GeSe (germanium selenide) in C2 / ML-r²SCAN and r²SCAN+rVV10 / ionic permittivity: 3.71
CaZr(H2PO2)6 in I41/amd / ML-r²SCAN and r²SCAN+rVV10 / ionic permittivity: 2.65
perovskite manganese metastannate in Pnma / ML-r2SCAN / ionic permittivity: 18.7
Ba2CaIrO6 in Fm-3m / ML-PBEsol+U / ionic permittivity: 16.2
Ca4TeS3O16 in C2/c / ML-r2SCAN / ionic permittivity: 8.4
Sr2ZnN2 in I4/mmm / ML-r²SCAN and HSE06 / ionic permittivity: 9.4
Co2FeTeO6 in P1 / ML-r²SCAN+U and HSE06 / ionic permittivity: 8.2
Ba2SeS in Pmn21 / ML-r²SCAN and r²SCAN+rVV10 / ionic permittivity: 7.5
Ba2Sr2As2O in C2/m / ML-r²SCAN and r²SCAN+rVV10 / ionic permittivity: 17.0
SrSb2O4 in C2/m / ML-r²SCAN and r²SCAN+rVV10 / ionic permittivity: 8.6
AgSc2OsO6 in P21/c / ML-PBEsol+U / ionic permittivity: 15.4
Sb2O5 in Pmmn / ML-r2SCAN / ionic permittivity: 7.2
Ba4SrMn2MoO12 in R3m / ML-r²SCAN+U and HSE06 / ionic permittivity: 20.5
CaNb2PbO8 in Cm / ML-r2SCAN / ionic permittivity: 24.6
Co(MoO4)F in P-1 / ML-r²SCAN+U and HSE06 / ionic permittivity: 5.6
Rb2MnF4 (rubidium tetrafluoromanganate(II)) in I4/mmm / ML-r²SCAN+U and HSE06 / ionic permittivity: 5.6
Mg9MoPd2C6O24 in C2/m / ML-r2SCAN / ionic permittivity: 4.24
Ca2V2O7 in Cc / ML-PBEsol+U / ionic permittivity: 8.4
Y3SbTe6 in R-3m / ML-r²SCAN and r²SCAN+rVV10 / ionic permittivity: 13.1
Ba4Ca2In2Te7 in Cm / ML-r²SCAN and r²SCAN+rVV10 / ionic permittivity: 8.7
AgIn4AlTe8 in P-42m / ML-r²SCAN and r²SCAN+rVV10 / ionic permittivity: 3.11
BaCoTe2O7 in Ama2 / ML-r2SCAN / ionic permittivity: 10.1
BOTe in P1 / ML-r²SCAN and r²SCAN+rVV10 / ionic permittivity: 1.87
Ba2GeSe4 in Pnma / ML-r²SCAN and r²SCAN+rVV10 / ionic permittivity: 9.7
GdDy2Co3F18 in I4mm / ML-r²SCAN+U and HSE06 / ionic permittivity: 5.4
wurtz-kesterite Li2ZnSnS4 / ML-r2SCAN / ionic permittivity: 2.77
Ga2SiTe in I-42d / ML-r2SCAN / ionic permittivity: 2.26
Ta2NiRuSn2 in I-42d / ML-r²SCAN and r²SCAN+rVV10 / ionic permittivity: 9.2
Sr6MgZrSi2O13 in P21 / ML-PBEsol+U / ionic permittivity: 13.6
KRb2P3O9 in P-1 / ML-r²SCAN and r²SCAN+rVV10 / ionic permittivity: 3.38
NaNiPS4 in P42/mnm / ML-r²SCAN and r²SCAN+rVV10 / ionic permittivity: 2.17
Cu2SrN4 in I41/amd / ML-r2SCAN / ionic permittivity: 5.4